Machine-learning estimates, not calculations

tetragonal NbPd3(112)/cubic HfRu(100); ML-predicted r2SCAN+rVV10; interfacial work of separation 4.28 J m⁻²
ZrSi2-type HfGe2(010)/cubic YZn(110); ML-predicted r2SCAN+rVV10; interfacial work of separation 2.76 J m⁻²
cubic Li2S(110)/cubic MgAl2O4(110); ML-predicted r2SCAN+rVV10; interfacial work of separation 1.26 J m⁻²
Pm-3m ThTe(111) on Fm-3m Al(100); ML-predicted r2SCAN+rVV10; interfacial work of separation 1.97 J m⁻²
P-62m TaN(10-11) on I41/a SrZnF4(001); ML-predicted r2SCAN+rVV10 (remark: this method failed a lab check: work of separation); interfacial work of separation 1.52 J m⁻²
fluorite-type PrH2(111)/hexagonal AlN(10-10); ML-predicted r2SCAN+rVV10 (remark: this method failed a lab check: work of separation); interfacial work of separation 1.48 J m⁻²
hexagonal MoC(11-20)/fcc Cu(111); ML-predicted r2SCAN+rVV10; interfacial work of separation 3.33 J m⁻²
cubic V3Sb(110)/cubic GaP(110); ML-predicted r2SCAN+rVV10 (remark: this method failed a lab check: work of separation); interfacial work of separation 3.91 J m⁻²